A fitted model's guesses for materials that may not exist.

When amorphous SiO2/HfO2 with an oxide layer of 75% Ga and 25% La is calculated with ML-DFT (r2SCAN) (remark: a learned potential made the glass; this method failed a lab check; the HfO2 is largely crystalline), the gate threshold voltage shift is -0.154 V.
We ran ML-DFT (r2SCAN) on an amorphous SiO2/HfO2 stack with an oxide layer whose cations are 75% actinium and 25% aluminum (remark: a learned potential made the glass; this method failed a lab check; the HfO2 is largely crystalline) and found that its gate threshold voltage shift is -0.480 V.
We ran ML-DFT (r2SCAN) on an amorphous SiO2/HfO2 stack with an oxide layer whose cations are 75% strontium and 25% praseodymium (remark: a learned potential made the glass; this method failed a lab check; the HfO2 is largely crystalline) and found that its gate threshold voltage shift is -1.053 V.
When an amorphous SiO2/HfO2 stack with an oxide layer whose cations are 50% silver and 50% beryllium is calculated with ML-DFT (r2SCAN) (remark: a learned potential made the glass; this method failed a lab check; the HfO2 is largely crystalline), the gate threshold voltage shift is -0.625 V.